Surrogate-model predictions

zinc-blende GaAs (F-43m), Re on the Ga sublattice with P substituting for Ga as its nearest neighbour
functional: ML-HSE06
binding energy with the Fermi level at the conduction band's bottom: 0.32 eV